Estimated by a model fitted to DFT

1. zinc-blende BAs, N in place of one As atom paired with a vacancy on the B site: ML-HSE06 binding energy associated with N_As(0) + v_B(0) → N_As–v_B(0) 0.79 eV
2. α-Al2O3, nearest-neighbor pair of a lithium atom at an interstitial site and interstitial carbon: ML-HSE06 (remark: shallow levels aren't counted) thermodynamic charge transition level (+1/0) from the valence band 4.55 eV
3. 4H-SiC, extra, interstitial fluorine atom beside an extra, interstitial cobalt atom: surrogate HSE06 (remark: shallow levels aren't counted) ε(+1/0) − E_V 1.2 eV
4. hafnon, HfSiO4, complex of a La_Si substitution and substitutional W on the Hf sublattice: ML-HSE06 (remark: shallow levels aren't counted) ε(-1/-2) referenced to the valence band edge 5.9 eV
5. In0.5Ga0.5As, with In and Ga in alternate (001) planes (the real alloy is mostly random), Be_In-Mo_Ga pair: ML-HSE06 E_B (neutral) 0.79 eV
6. BN (F-43m), interstitially diffusing Pd with charge 0, zinc-blende: ML-predicted HSE06 migration barrier 1.07 eV
7. bixbyite Y2O3, P on O's site next to Zn on Y's site: ML-predicted HSE06 neutral complex dissociation energy 3.32 eV
8. SnO, interstitial Mg atoms [+2], tetragonal: estimated r2SCAN migration barrier 0.69 eV
9. monoclinic HfO2 (P21/c), single Si atom replacing O and the Cu interstitial on neighbouring sites: ML-predicted HSE06 (remark: shallow levels aren't counted) +5/+3 level relative to the VBM 2.46 eV
10. rutile SnO2, O_Sn-Si_Sn pair: ML-estimated HSE06 neutral binding energy 0.77 eV
11. alpha-quartz SiO2 (P3221), Nb_Si-O_i complex: ML-HSE06 binding energy of the +2 complex -0.54 eV
12. β-Ga2O3, complex of Nb replacing a Ga atom and a vacancy on the Ga site: surrogate HSE06 binding energy (positive if they attract) (Nb_Ga(+2) + v_Ga(-2) → Nb_Ga–v_Ga(0)) 2.26 eV
13. wurtzite BeO (P63mc), Na on Be's site next to Ta on Be's site: ML-HSE06 binding energy, neutral complex from neutral partners 7.09 eV
14. GaN, Zn interstitial in charge state 0, wurtzite: ML-estimated HSE06 hopping barrier for long-range diffusion 0.67 eV
15. HfZrO4 (Pc), nearest-neighbor pair of Zn substituting for Hf and W on the Hf site, an ordered alloy: ML-HSE06 binding energy (positive if they attract) (W_Hf(+2) + Zn_Hf(-2) → W_Hf–Zn_Hf(0)) 1.04 eV
16. hexagonal La2O3, Fe on La's site next to Mg on La's site: ML-estimated HSE06 binding energy (positive if they attract) (Fe_La(+1) + Mg_La(-1) → Fe_La–Mg_La(0)) 0.38 eV
17. GaAs, Cl substituting As and migrating via a As vacancy in charge state -1, zinc-blende: surrogate r2SCAN migration enthalpy 2.71 eV
18. YF3 (Pnma), -2 state of O_F + V_F complex, orthorhombic: surrogate r2SCAN energy barrier for diffusion (excluding formation) 1.45 eV
19. bulk 2H-WS2, B_W-K_i complex: ML-predicted HSE06 (remark: shallow levels aren't counted) 0/-1 charge-state transition energy above the VBM 0.22 eV
20. 2H-WSe2 (P63/mmc), P_Se-Be_i complex: ML-estimated HSE06 pair binding energy at total charge +1 1.44 eV
21. wurtzite AlN, single As atom replacing N immediately neighbouring a vacancy left by a missing Al atom: estimated HSE06 association energy for As_N(0) + v_Al(-3) → As_N–v_Al(-3) 1.55 eV
22. rutile (TiO2), nickel interstitial beside an iron atom at an interstitial site: ML-estimated HSE06 (remark: shallow levels aren't counted) +5/+4 thermodynamic level below the CBM 2.52 eV
23. zinc-blende GaSb, N atom occupying a Sb site next to a Te atom occupying a Sb site: ML-estimated HSE06 (remark: shallow levels aren't counted) +1/-1 ionization level above the VBM 0.72 eV
24. bixbyite In2O3, 1NN complex of a single Lu atom replacing In with Si on the O sublattice: ML-estimated HSE06 (remark: shallow levels aren't counted) +2/0 level, VBM-referenced 2.28 eV